Machine-learning estimates, not calculations

The +1 state of the Hf interstitial in WSe2 (bulk 2H) was studied in ML-predicted r2SCAN, where its migration energy equals 1.79 eV.

The Co interstitial directly beside one P atom in place of a host O atom in HfO2 in Pca21 was studied in surrogate HSE06, where its binding energy of the complex formed via P_O(+5) + Co_i(+2) → P_O–Co_i(+7) equals -1.18 eV.

Within ML-HSE06, an Ag_Ga substitution next to a Hf atom occupying an In site in InGaZnO4 in P2/m (an ordered alloy) is found to have a binding energy (positive if they attract) (Ag_Ga(-1) + Hf_In(+1) → Ag_Ga–Hf_In(0)) of 0.52 eV.

Within ML-estimated HSE06, a nearest-neighbor pair of a fluorine interstitial and a titanium atom occupying a calcium site in alpha-CaF2 (remark: shallow levels aren't counted) is found to have a (+2/+1) level measured from the valence band maximum of 0.61 eV.

Within ML-HSE06, a complex of hafnium in place of one gallium atom and potassium on the gallium site in wurtzite GaN is found to have a defect-pair binding energy for Hf_Ga(+1) + K_Ga(-1) → Hf_Ga–K_Ga(0) of 0.7 eV.

Within surrogate HSE06, the nearest-neighbour configuration of Ca at a site normally held by Sn and La substituting for Sn in rutile SnO2 is found to have a binding energy (positive if they attract) (Ca_Sn(-1) + La_Sn(-1) → Ca_Sn–La_Sn(-2)) of 0.2 eV.

Within estimated HSE06, the S-on-O substitution and Co at an interstitial site side by side in c-In2O3 is found to have an association energy for S_O(0) + Co_i(+1) → S_O–Co_i(+1) of 0.06 eV.

The nearest-neighbour pair of one B atom in place of a host C atom and the Cu_i defect in 4H-SiC was studied in ML-predicted HSE06, where its binding energy (positive if they attract) (between neutral defects) equals 3.32 eV.

B on Al's site next to interstitial F in sapphire (Al2O3) was studied in ML-estimated HSE06 (remark: shallow levels aren't counted), where its E(-1/-3) − E_VBM equals 7.65 eV.

A nearest-neighbor pair of a S_O substitution and Al replacing a Zr atom in monoclinic ZrO2 was studied in surrogate HSE06 (remark: shallow levels aren't counted), where its +7/+5 level, VBM-referenced equals 0.59 eV.

Within estimated HSE06, a complex of a Br_N substitution and Y in place of one Si atom in β-Si3N4 (remark: shallow levels aren't counted) is found to have a +1/-1 charge-state transition energy above the VBM of 3.94 eV.

Within ML-predicted HSE06, phosphorus substituting for strontium next to a tungsten atom occupying a strontium site in tetragonal SrTiO3 in I4/mcm (remark: shallow levels aren't counted) is found to have a transition level above valence band (+5/+4) of 1.79 eV.

Within surrogate HSE06, Fe on Ga's site next to Fe on Ga's site in β-Ga2O3 (remark: shallow levels aren't counted) is found to have an energy of the +1/0 transition above the valence band top of 0.67 eV.

A N atom occupying a C site paired with Nb at a C site in diamond was studied in ML-HSE06 (remark: shallow levels aren't counted), where its transition level above valence band (+1/0) equals 2.54 eV.

Within surrogate HSE06, rhenium at a beryllium site beside iron substituting for beryllium in wurtzite BeO in P63mc is found to have an energy lowering upon pairing, Fe_Be(0) + Re_Be(-1) → Fe_Be–Re_Be(-1) of 1.35 eV.

Within ML-HSE06, a complex of an I atom occupying a Si site and interstitial Cr in silicon (remark: shallow levels aren't counted) is found to have a charge transition level (+3/+2) below the conduction band minimum of 0.94 eV.

Within surrogate HSE06, a nearest-neighbor pair of In in place of one Si atom and a B atom occupying a Si site in SiGe, ordered as zinc blende (the real alloy is random) is found to have a binding energy (positive if they attract) (between neutral defects) of -0.18 eV.

A nearest-neighbor pair of Sb on the Si site and As replacing a Si atom in quartz (SiO2) in P3221 was studied in ML-estimated HSE06, where its binding energy (positive if they attract) (Fermi level at the valence band's top) equals -0.92 eV.

Within surrogate r2SCAN, diffusing W interstitials with charge 0 in GaAs in F-43m (zinc-blende) is found to have an activation energy for migration of 1.24 eV.

An extra Cl atom between lattice sites next to interstitial O in molybdenite (MoS2) in P63/mmc was studied in ML-predicted HSE06 (remark: shallow levels aren't counted), where its (+1/0) level measured from the valence band maximum equals 0.9 eV.

A complex of an Al atom occupying a Ti site and a F atom at an interstitial site in rutile TiO2 was studied in ML-predicted HSE06 (remark: shallow levels aren't counted), where its thermodynamic 0/-2 level above the valence band equals 0.86 eV.

Within ML-HSE06, the nearest-neighbour pair of a single Sn atom replacing Al and Ga substituting for Al in wurtzite AlN in P63mc is found to have a binding energy for all-neutral constituents of 0.01 eV.

Within ML-estimated HSE06, Sn on Ge's site next to interstitial Ni in diamond-cubic Ge is found to have a binding energy in the neutral charge state of -0.03 eV.

Within surrogate HSE06, a Si_Hf substitution paired with an extra, interstitial O atom in HfZrO4 in Pc (an ordered alloy) (remark: shallow levels aren't counted) is found to have a E(+2/+1) − E_VBM of 1.07 eV.